Estimated by a model fitted to DFT

| Crystal | Method | Remark | Interfacial work of separation [J m⁻²] |
|---|---|---|---|
| VIr3(110) on SnSb2Te4(0001) | surrogate r²SCAN+rVV10 | this method failed a lab check: work of separation | 2.46 |
| Mo3B2(100) on cubic CdSe(100) | surrogate r²SCAN+rVV10 | this method failed a lab check: work of separation | 2.47 |